Ni5Cu2Al [R-3] by ML-r2SCAN → transverse sound speed 3.0 km/s